Surrogate-model predictions for real and hypothetical materials (not simulated directly):

When Ru3Mo2Ga5Y3 [P-4m2, tetragonal] is calculated with ML-r²SCAN, the plasma frequency ω_p is 2.43 eV.
We ran ML-r²SCAN on BaPd2GaAl2 [Pm] and found that its plasma frequency ω_p is 4.27 eV.
When Al2HgCd2 [I4/mmm, tetragonal] is calculated with ML-r2SCAN+rVV10, from the Fermi surface, the direction-averaged plasma frequency is 8.31 eV.
When Ga4Au3PtLa2 [P-4m2, tetragonal] is calculated with ML-r²SCAN, the plasma frequency ω_p is 4.50 eV.
We ran ML-r²SCAN on Nb4SbAs2P [P-6m2, hexagonal] and found that its plasma frequency ω_p is 2.59 eV.
We ran ML-r²SCAN on AgTe2O6 [P-31m, trigonal] and found that its plasma frequency ω_p is 2.21 eV.
We ran ML-r²SCAN on La2Pt3GaZn4 [P-4m2] and found that its plasma frequency ω_p is 4.36 eV.
We ran ML-r²SCAN on Ca18LaGa15Ag6 [Cmmm] and found that its plasma frequency ω_p is 3.11 eV.
We ran ML-r²SCAN on Cs2Ti3S2 [C2/m, monoclinic] and found that its plasma frequency ω_p is 1.55 eV.
We ran ML-r²SCAN on GaPdMg2 [P63/mmc, hexagonal] and found that its plasma frequency ω_p is 5.81 eV.
We ran ML-r2SCAN, from the Fermi surface on Y3Ta2Ti3N8 [I4/mmm] and found that its direction-averaged plasma frequency is 4.53 eV.
When LiNb5Ta2 [P-4m2] is calculated with ML-r²SCAN, the plasma frequency ω_p is 4.65 eV.